MnPd12Au3 in P4/mmm; ML-DFT (r2SCAN); free-carrier plasma frequency 5.20 eV
SrCaAgZn in Amm2; ML-DFT (r2SCAN); free-carrier plasma frequency 4.25 eV
Zr2Cr2Pb in P312; ML-r2SCAN, from the Fermi surface; direction-averaged plasma frequency 1.92 eV
Sr3Ir3Zn in Cmcm; ML-DFT (r2SCAN); free-carrier plasma frequency 2.64 eV